Surrogate-model predictions

{"formula": "alpha-aluminium oxide", "case": "Fe-Ca pair (Fe_Al–Ca_Al)", "xc": "ML-estimated HSE", "remark": "shallow levels aren't counted", "(−2/−3) triple acceptor level above the valence band [eV]": 7.89}
{"formula": "hexagonal gallium(III) nitride", "case": "C-Mg pair (C_i–Mg_Ga)", "xc": "surrogate HSE", "remark": "shallow levels aren't counted", "(0/−1) acceptor level above the valence band [eV]": 2.41}
{"formula": "elemental silicon-I", "case": "vacancy-Al pair (V_Si–Al_Si)", "xc": "ML-estimated HSE", "remark": "shallow levels aren't counted", "(−1/−2) double acceptor level above the valence band [eV]": 1.08}
{"formula": "h-boron nitride", "sg": "P6_3/mmc", "case": "Lu-Be pair (Lu_B–Be_B)", "xc": "ML-estimated HSE", "remark": "shallow levels aren't counted", "(0/−1) acceptor level above the valence band [eV]": 2.23}
{"formula": "molybdenite (molybdenum(IV) sulfide)", "sg": "P6_3/mmc", "case": "W-Ca pair (W_Mo–Ca_Mo)", "xc": "estimated HSE", "remark": "shallow levels aren't counted", "(0/−1) acceptor level above the valence band [eV]": 0.23}
{"formula": "bixbyite yttrium(III) oxide", "case": "P-B pair (P_Y–B_Y)", "xc": "ML-estimated HSE", "remark": "shallow levels aren't counted", "(+4/+3) transition level above the valence band [eV]": 0.25}
{"formula": "monoclinic zirconium oxide", "case": "La-Ba pair (La_Zr–Ba_Zr)", "xc": "ML-predicted HSE", "remark": "shallow levels aren't counted", "(−1/−3) transition level above the valence band [eV]": 1.87}
{"formula": "InGaZnO4", "sg": "P2/m", "case": "Br on O's site next to Zn on In's site, an ordered alloy", "xc": "ML-predicted HSE", "remark": "shallow levels aren't counted", "(+3/+2) triple donor level above the valence band [eV]": 0.02}
{"formula": "4H-SiC", "sg": "P63mc", "case": "Ag on C's site next to C on Si's site", "xc": "estimated HSE", "remark": "shallow levels aren't counted", "(+1/0) donor level above the valence band [eV]": 0.96}
{"formula": "wurtzite zinc(II) oxide", "sg": "P6_3mc", "case": "Ni-S pair (Ni_i–S_O)", "xc": "ML-HSE", "remark": "shallow levels aren't counted", "(+1/0) donor level above the valence band [eV]": 2.27}
{"formula": "alpha-quartz silicon dioxide", "case": "Te-C pair (Te_O–C_Si)", "xc": "ML-estimated HSE", "remark": "shallow levels aren't counted", "(0/−2) transition level above the valence band [eV]": 7.03}
{"formula": "wurtzite aluminium nitride", "case": "vacancy-Ga pair (V_N–Ga_N)", "xc": "ML-estimated HSE", "remark": "shallow levels aren't counted", "(+3/+2) triple donor level above the valence band [eV]": 0.95}
{"formula": "HfSiO4", "sg": "I41/amd", "case": "Mg on Si's site next to Mo on Hf's site", "xc": "estimated HSE", "remark": "shallow levels aren't counted", "(+2/+1) double donor level above the valence band [eV]": 0.7}
{"formula": "bixbyite indium sesquioxide", "sg": "Ia-3", "case": "Ti-S pair (Ti_In–S_O)", "xc": "ML-predicted HSE", "remark": "shallow levels aren't counted", "(+3/+1) transition level above the valence band [eV]": 1.35}
{"formula": "zinc blende gallium(III) arsenide", "sg": "F-43m", "case": "N-Si pair (N_i–Si_As)", "xc": "ML-HSE", "remark": "shallow levels aren't counted", "(−1/−2) double acceptor level above the valence band [eV]": 1.22}
{"formula": "tungstenite (tungsten disulphide)", "sg": "P6_3/mmc", "case": "K-Be pair (K_W–Be_W)", "xc": "ML-HSE", "remark": "shallow levels aren't counted", "(−2/−3) triple acceptor level above the valence band [eV]": 1.3}